compound & space group & system & functional & E$_f$ [eV] \\
\hline
Bi5Sb3S12 & R3 & neutral S vacancy, S-rich & ML-r2SCAN+rVV10 & 1.38 \\
SnZnCu$_2$Po$_3$Se & Cm & Vac$_{Zn}^{0}$ defect, Zn-rich & ML-r2SCAN+rVV10 & 0.95 \\
TbCo2Al9 & P6/mmm & neutral Co vacancy, Co-rich & ML-r2SCAN meta-GGA & 2.24 \\
Ti$_2$LaSi$_{20}$ & Fd$\bar{3}$m & Vac$_{Si}^{0}$ defect, Si-rich & ML-r2SCAN meta-GGA & 1.42 \\
Sr2BeZrS5 & Cmc21 & neutral Zr vacancy, Zr-rich & ML-r2SCAN meta-GGA & 7.77 \\
Mn$_7$BeTe$_8$ & F$\bar{4}$3m & Vac$_{Mn}^{0}$ defect, Mn-rich & ML-r2SCAN+rVV10 & 2.02 \\
Y$_5$SeTe$_5$ & C2/m & Vac$_{Se}^{0}$ defect, Se-rich & ML-r2SCAN meta-GGA & 4.53 \\
SnNiTi$_2$ & Fm$\bar{3}$m & Vac$_{Ti}^{0}$ defect, Ti-rich & ML-r2SCAN meta-GGA & 0.45 \\
ZrLa$_2$N$_3$ & Cmce & Vac$_{N}^{0}$ defect, N-rich & ML-r2SCAN meta-GGA & 3.68 \\
W$_2$AgInO$_8$ & C2/m & Vac$_{O}^{0}$ defect, O-rich & ML-r2SCAN meta-GGA & 4.26 \\
MgMnP & P$\bar{6}$2m & Vac$_{Mn}^{0}$ defect, Mn-rich & ML-r2SCAN meta-GGA & 0.58 \\
CoNi$_3$O$_4$ & Pm$\bar{3}$m & Vac$_{Ni}^{0}$ defect, Ni-rich & ML-r2SCAN meta-GGA & 1.91 \\